All results below come from a machine-learned surrogate that estimates what the named method would give; none is a calculation or measurement. Some random noise has been added.

ML-r²SCAN+rVV10 predicts the work of separation (relaxed, with the impurity staying on whichever surface gives the lower energy) for the interface between Rh(111) and PdCoO2(01-12) containing Mg at an areal density of 8.7 nm^-2 (remark: this method has passed no lab check, and failed one on pairs that react) to be about 1.9 J/m2.
The ML-HSE06 hybrid DFT functional places the E<sub>bind</sub> for neutral defects (isolated defects minus complex) for an As–Cd defect pair (As<sub>Si</sub>–Cd<sub>Ge</sub>) in zincblende Si<sub>0.5</sub>Ge<sub>0.5</sub> (F-43m, #216, ordered alloy phase) at 1.9 eV.
Within ML-HSE06 hybrid DFT, the interstitial detachment energy (cost of moving the added interstitial far from the cluster, all species neutral) for diamond-cubic Ge (Fd-3m) containing Pt at an interstitial site attached to a monovacancy with one Be substituted in its first shell comes to 3.9 eV.
The complex binding energy (positive if bound) for neutral pair from neutral constituents obtained with ML-HSE06 hybrid DFT for a carbon-on-oxygen substitution adjacent to a gold-on-lanthanum substitution in hexagonal La2O3 (No. 164) is 2.8 eV.
For the Ni_Si-Ti_Si complex in diamond cubic Si, we find the ML-HSE06 hybrid DFT pairing energy (neutral defects, positive = bound) to be about 1.76 eV.
